# Machine-learning estimates for possibly hypothetical materials

## Sr2YB18 (P4/mmm, no. 123)
ML-r2SCAN results
bulk-to-shear modulus ratio: 1.38

## MgCoSc2 (P4/mmm)
ML-r2SCAN results
bulk-to-shear modulus ratio: 1.43

## La6VO12 (R-3, no. 148)
ML-r2SCAN results
bulk-to-shear modulus ratio: 2.68

## SrAu2 (Fd-3m, no. 227)
ML-r2SCAN results
bulk-to-shear modulus ratio: 3.34

## Ca2Ta2Ni2AgF20 (C2/c, no. 15)
ML-r2SCAN results
bulk-to-shear modulus ratio: 2.33

## InGa4SbSe4S3 (P21/m)
ML-r²SCAN+rVV10 results
bulk-to-shear modulus ratio: 1.64

## Sr8PdAg2 (C2/m, no. 12)
ML-r2SCAN results
bulk-to-shear modulus ratio: 2.17

## Mn4CoRu (Pmmn, no. 59)
ML-r2SCAN results
bulk-to-shear modulus ratio: 1.72

## Y8PdCd2 (C2/m, no. 12)
ML-r2SCAN results
bulk-to-shear modulus ratio: 2.36

## Ti9Mo2W2O3 (R3m, no. 160)
ML-r2SCAN results
bulk-to-shear modulus ratio: 2.29

## Ir5Sn7 (I4mm, no. 107)
ML-r2SCAN results
bulk-to-shear modulus ratio: 2.28

## PmPd2Tl (Fm-3m, no. 225)
ML-r2SCAN results
bulk-to-shear modulus ratio: 4.40

## LiRhGeS4 (Imma, no. 74)
ML-r2SCAN results
bulk-to-shear modulus ratio: 1.85

## Y3Si3Ge3Pt4Rh2 (Immm, no. 71)
ML-r2SCAN results
bulk-to-shear modulus ratio: 2.39

## Sr2Ni3RhGe4 (P-4m2, no. 115)
ML-r2SCAN results
bulk-to-shear modulus ratio: 2.01

## BaPd2S4 (P21/m)
ML-r2SCAN results
bulk-to-shear modulus ratio: 2.37

## Sr2RhPtCu4 (Amm2)
ML-r2SCAN results
bulk-to-shear modulus ratio: 2.55

## BaGeRu4 (P-6m2)
ML-r2SCAN results
bulk-to-shear modulus ratio: 2.88

## Sr3ScSb3 (Cc, no. 9)
ML-r²SCAN+rVV10 results
bulk-to-shear modulus ratio: 1.79

## Y4ZnAs2 (Cmcm, no. 63)
ML-r2SCAN results
bulk-to-shear modulus ratio: 1.80

## YRuMo3 (Pm-3m)
ML-r2SCAN results
bulk-to-shear modulus ratio: 2.80

## Y2ScRhIn3Ge2 (Amm2, no. 38)
ML-r2SCAN results
bulk-to-shear modulus ratio: 1.60

## Ba2AgIn2 (C2/m, no. 12)
ML-r2SCAN results
bulk-to-shear modulus ratio: 2.27

## Zr4TiC4 (I4/m, no. 87)
ML-r2SCAN results
bulk-to-shear modulus ratio: 1.36